ML-r2SCAN+rVV10 gives trifluoroamine oxide(10-12) (space group P-3m1) an ionization potential of 9.6 eV. ML-r2SCAN predicts that beryllium aluminium oxide(10-1) (space group P2$_1$/m) has an ionization potential of 6.4 eV. ML-r2SCAN gives BaY$_2$ReCuH$_{12}$(11-20) (space group R3m) an ionization potential of 3.8 eV. ML-r2SCAN+rVV10 predicts that LiGeTe$_2$(122) (space group P-1) has an ionization potential of 5.0 eV. ML-r2SCAN gives a (110)-oriented surface of nickel zinc oxide (NiZnO$_2$) (space group Cmmm) an ionization potential of 5.0 eV. ML-r2SCAN+rVV10 gives Ag$_2$SnSeS$_2$(100) (space group Cmc2$_1$) an ionization potential of 5.7 eV. ML-r2SCAN predicts that the (010) surface of Sr3Ga2N4 (space group C2/c) has an ionization potential of 2.5 eV. ML-r2SCAN gives the (201) surface of Na2CaMnO4 (space group P-1) an ionization potential of 3.9 eV. ML-r2SCAN predicts that a (101)-oriented surface of cesium platinum palladium chloride (Cs$_2$PtPdCl$_5$) (space group P4/mmm) has an ionization potential of 5.0 eV. ML-r2SCAN+U+rVV10 predicts that a (10-11)-oriented surface of manganese iron titanium oxide (MnFe$_2$TiO$_6$) (space group R-3) has an ionization potential of 5.6 eV. ML-r2SCAN gives Sr$_2$As$_7$I(110) (space group P2$_1$3) an ionization potential of 4.8 eV. ML-r2SCAN+U predicts that the (110) surface of NiTiO3 (space group C2/c) has an ionization potential of 6.9 eV.